Properties predicted by machine learning for materials that may not exist:

When the interface of In0.4375Al0.125Ga0.4375As with GaP (substrate: InAs0.0625P0.9375(110)) is calculated with ML-HSE06 + spin-orbit coupling (remark: this method failed a lab check), the CBO (second layer relative to the first layer) is 0.1 eV.
We ran ML-HSE06 + spin-orbit coupling on the interface of Al0.375Ga0.625As0.0625P0.9375 with Al0.9375In0.0625P (substrate: AlP(001)) (remark: this method failed a lab check) and found that its CBO (second layer relative to the first layer) is -0.3 eV.
When the interface of Ge0.1875Si0.8125 with Al0.4375In0.5625P (substrate: GaAs(110)) is calculated with ML-HSE06 + spin-orbit coupling (remark: this method failed a lab check), the CBO (second layer relative to the first layer) is 0.4 eV.
When the interface of In0.25Ga0.75As0.375Sb0.625 with Al0.875In0.125Sb (substrate: InAs(110)) is calculated with ML-HSE06 + spin-orbit coupling (remark: this method failed a lab check), the CBO (second layer relative to the first layer) is 0.8 eV.
We ran ML-HSE06 + spin-orbit coupling on Al0.6875Ga0.3125P/GaAs on Al0.25Ga0.75P(001) (remark: this method failed a lab check) and found that its CBO (second layer relative to the first layer) is 0.3 eV.
We ran ML-HSE06 + spin-orbit coupling on the interface of GaP0.0625As0.9375 with Ga0.75In0.25As (substrate: In0.0625Ga0.9375As(110)) (remark: this method failed a lab check) and found that its CBO (second layer relative to the first layer) is -0.2 eV.
When the interface of AlP0.625As0.375 with Ga0.4375Al0.5625As (substrate: GaAs0.9375P0.0625(001)) is calculated with ML-HSE06 + spin-orbit coupling (remark: this method failed a lab check), the CBO (second layer relative to the first layer) is 0.5 eV.
When the interface of CdSe0.8125S0.1875 with Ga0.375In0.625As (substrate: InSb(001)) is calculated with ML-HSE06 + spin-orbit coupling (remark: this method failed a lab check), the CBO (second layer relative to the first layer) is -0.5 eV.
We ran ML-HSE06 + spin-orbit coupling on the interface of GaN with Mg0.125Cd0.0625Zn0.8125O (substrate: Mg0.3125Zn0.6875O(0001)) (remark: this method failed a lab check) and found that its CBO (second layer relative to the first layer) is -0.3 eV.
When InP0.875Sb0.125/In0.5Al0.25Ga0.25As0.3125P0.6875 on InP(001) is calculated with ML-HSE06 + spin-orbit coupling (remark: this method failed a lab check), the CBO (second layer relative to the first layer) is 0.3 eV.
When the interface of Sn0.03125Si0.96875 with Ge0.75Si0.25 (substrate: Si0.5Ge0.5(001)) is calculated with ML-HSE06 + spin-orbit coupling (remark: this method failed a lab check), the CBO (second layer relative to the first layer) is 0.5 eV.
We ran ML-HSE06 + spin-orbit coupling on the interface of GaAs with Ga0.25In0.75As (substrate: GaAs(110)) (remark: this method failed a lab check) and found that its CBO (second layer relative to the first layer) is -0.4 eV.
We ran ML-HSE06 + spin-orbit coupling on the interface of Al0.5Ga0.5As0.625P0.375 with Mg0.9375Cd0.0625S (substrate: GaAs(110)) (remark: this method failed a lab check) and found that its CBO (second layer relative to the first layer) is 0.0 eV.
We ran ML-HSE06 + spin-orbit coupling on the interface of Cd0.8125Zn0.1875Se with Al0.5625Ga0.4375As0.5Sb0.5 (substrate: GaAs(001)) (remark: this method failed a lab check) and found that its CBO (second layer relative to the first layer) is 0.9 eV.
We ran ML-HSE06 + spin-orbit coupling on the interface of In0.3125Ga0.6875As0.75Sb0.25 with In0.125Al0.75Ga0.125As0.625Sb0.375 (substrate: GaAs(110)) (remark: this method failed a lab check) and found that its CBO (second layer relative to the first layer) is 0.2 eV.
We ran ML-HSE06 + spin-orbit coupling on the interface of In0.25Al0.5625Ga0.1875As with In0.125Al0.875As0.0625P0.9375 (substrate: GaAs(110)) (remark: this method failed a lab check) and found that its CBO (second layer relative to the first layer) is -0.3 eV.
When the interface of Ga0.5625In0.4375P with Ge0.8125Si0.1875 (substrate: GaAs(001)) is calculated with ML-HSE06 + spin-orbit coupling (remark: this method failed a lab check), the CBO (second layer relative to the first layer) is -0.2 eV.
When the interface of Ga0.875In0.125As with In0.0625Al0.8125Ga0.125As (substrate: Al0.125Ga0.875As(110)) is calculated with ML-HSE06 + spin-orbit coupling (remark: this method failed a lab check), the CBO (second layer relative to the first layer) is 0.3 eV.
We ran ML-HSE06 + spin-orbit coupling on the interface of In0.0625Al0.9375As0.75P0.25 with In0.0625Ga0.9375As0.875P0.125 (substrate: InP(110)) (remark: this method failed a lab check) and found that its CBO (second layer relative to the first layer) is -0.6 eV.
We ran ML-HSE06 + spin-orbit coupling on the interface of Si with In0.0625Ga0.9375As0.875P0.125 (substrate: AlAs(001)) (remark: this method failed a lab check) and found that its CBO (second layer relative to the first layer) is 0.6 eV.
When the interface of Al0.375Ga0.625As0.4375P0.5625 with AlP0.5As0.5 (substrate: In0.375Al0.625As0.375P0.625(110)) is calculated with ML-HSE06 + spin-orbit coupling (remark: this method failed a lab check), the CBO (second layer relative to the first layer) is -0.2 eV.
When In0.3125Ga0.6875As0.375Sb0.625/AlAs0.625Sb0.375 on InP(110) is calculated with ML-HSE06 + spin-orbit coupling (remark: this method failed a lab check), the CBO (second layer relative to the first layer) is 0.4 eV.
We ran ML-HSE06 + spin-orbit coupling on the interface of GaSb with Al0.125In0.875As (substrate: In0.3Ga0.7As(001)) (remark: this method failed a lab check) and found that its CBO (second layer relative to the first layer) is -0.8 eV.
When the interface of Hg0.0625Zn0.375Cd0.5625S0.1875Se0.8125 with GaSb0.5As0.5 (substrate: InP(001)) is calculated with ML-HSE06 + spin-orbit coupling (remark: this method failed a lab check), the CBO (second layer relative to the first layer) is 0.4 eV.
When the interface of In0.5Ga0.5As0.9375Sb0.0625 with InP (substrate: GaP(110)) is calculated with ML-HSE06 + spin-orbit coupling (remark: this method failed a lab check), the CBO (second layer relative to the first layer) is 0.1 eV.
We ran ML-HSE06 + spin-orbit coupling on the interface of Al0.875Ga0.125As0.375Sb0.625 with Cd0.5Hg0.5Se (substrate: InP(001)) (remark: this method failed a lab check) and found that its CBO (second layer relative to the first layer) is -1.5 eV.
We ran ML-HSE06 + spin-orbit coupling on the interface of Ga0.8125Al0.1875Sb with Cd0.4375Hg0.5625Se (substrate: InP(110)) (remark: this method failed a lab check) and found that its CBO (second layer relative to the first layer) is -1.1 eV.
We ran ML-HSE06 + spin-orbit coupling on the interface of Al0.875In0.125As with Ga0.875Al0.125P (substrate: GaAs(001)) (remark: this method failed a lab check) and found that its CBO (second layer relative to the first layer) is -0.1 eV.
When the interface of Ga0.5In0.5As with In0.125Al0.4375Ga0.4375Sb (substrate: InP(001)) is calculated with ML-HSE06 + spin-orbit coupling (remark: this method failed a lab check), the CBO (second layer relative to the first layer) is 0.9 eV.
When the interface of Ga0.25In0.75P with In0.125Al0.875As0.8125P0.1875 (substrate: InP(001)) is calculated with ML-HSE06 + spin-orbit coupling (remark: this method failed a lab check), the CBO (second layer relative to the first layer) is 0.3 eV.
We ran ML-HSE06 + spin-orbit coupling on the interface of Zn0.5625Cd0.4375Se0.375Te0.625 with AlSb0.125As0.875 (substrate: GaAs0.0625Sb0.9375(001)) (remark: this method failed a lab check) and found that its CBO (second layer relative to the first layer) is 0.1 eV.
We ran ML-HSE06 + spin-orbit coupling on the interface of InSb0.75As0.25 with In0.375Al0.625As0.4375Sb0.5625 (substrate: GaSb(001)) (remark: this method failed a lab check) and found that its CBO (second layer relative to the first layer) is 0.6 eV.